According to ML-r2SCAN, crystalline NbZr in contact with a-Al2O3 (remark: a learned potential made the glass) has an ideal work of separation with unrelaxed surfaces of 3.66 J m-2.
According to ML-r2SCAN, PdCu on Si(001) has a specific interfacial energy of -1.13 J m-2.
According to ML-r2SCAN, an amorphous SiO2–HfO2 dielectric stack incorporating a layer of Ga–Lu–O with cation fractions of 50% Ga and 50% Lu (remark: a learned potential made the glass; this method failed a lab check; the HfO2 is largely crystalline) has a ΔVt of -0.078 V.
According to ML-r²SCAN+rVV10, cubic NaCl(100)/trigonal CaMg2Bi2(10-11) (remark: this method failed a lab check) has a work of separation of 0.36 J m-2.
At the ML-HSE06 level, amorphous Ta51Al29Si20 oxide (remark: a learned potential made the glass) shows a predicted band gap (tail states included) of 4.83 eV.
At the ML-r2SCAN level, the (111) facet of cubic Au4CuAl7 (space group P-43m) shows a surface energy γ of 1.18 J m-2.
According to ML-r2SCAN, MoRe in contact with a-ZrO2 (remark: a learned potential made the glass) has an ideal work of separation with unrelaxed surfaces of 3.01 J m-2.
According to ML-r2SCAN, amorphous Si71La15Al14 oxide (remark: a learned potential made the glass) has a formation energy E_f of -3.07 eV per atom.
At the ML-r²SCAN with HSE06 band edges level, a silicon monovacancy in orthorhombic CaMnSiS4 (space group Cmcm) (remark: further charges may be stable) shows a transition level ε(1−/0) measured from the VBM of 1.38 eV.
According to ML-r²SCAN+U, orthorhombic Cs2AlTi2BO8 (space group Pna21) has a hole mass of 11.0 m_e.
According to ML-r2SCAN, tetragonal Ca4Mg3Al (space group P4/mmm) has a K0 of 29.0 GPa.
According to ML-r²SCAN+rVV10, monoclinic Sr3MgSi2O8 (space group C2/c) has a formation energy per atom of -3.33 eV per atom.
At the ML model of the study of adsorption in HSE06 (starting from r²SCAN+rVV10's structures) level, the (0001) facet of rhombohedral Rh4Cu3 (space group R-3m) shows an E_ads of CO (HSE06) of -1.39 eV.
According to ML-r2SCAN, PrPd2As2 (space group P4/nmm) has a shear modulus of 33.7 GPa.
According to an ML model of a dielectric-dependent hybrid with spin–orbit coupling, the junction between PbHfxTi1−xO3 (x = 0.25) and KTaxSb1−xO3 (x = 0.5), coherently strained to (001)-oriented SrTiO3 (remark: this method failed a lab check) has a CBM of KTa0.5Sb0.5O3 relative to PbHf0.25Ti0.75O3 of 1.37 eV.
At the ML-RPBE level, the (110) facet of half-Heusler ZrNiPb shows a C adsorption energy (RPBE) of 1.85 eV.
At the ML-r²SCAN+rVV10 level, trigonal HgBi2 (space group P-3m1) shows a K0 of 39.3 GPa.
At the ML-r2SCAN level, a dilute Mo impurity in hexagonal Ti (space group P63/mmc) shows an E_sol relative to the pure solute element of 0.59 eV.
At the ML-r2SCAN level, Ti2MoAu2 (space group Cmmm) shows an intrinsic resistivity at 300 K of 27.6 uOhm cm.
According to ML-r²SCAN+rVV10 with HSE06 band edges, I4/mmm Hf3Te2(001) on F-43m InSb(110) (remark: this method failed a lab check) has a φBn of -0.14 eV.
At the ML-r²SCAN+rVV10 with HSE06 band edges level, the bismite-type Bi2O3(−101)/Ga(010) interface shows a φBn of 1.32 eV.
According to ML-r2SCAN, tetragonal Zr2RhTb (space group P4/mmm) has a formation energy per atom of -0.41 eV per atom.
According to ML-r2SCAN, the (110) facet of tetragonal Ca2PbH (space group P4/nmm) has a surface energy γ of 0.60 J m-2.
At the ML-HSE06 on a learned potential's paths level, germanium diffusing interstitially in tetragonal Na2HgGeSe4 (space group I-42m) (ion charge: 1, path: the easiest) shows a migration energy of 0.53 eV.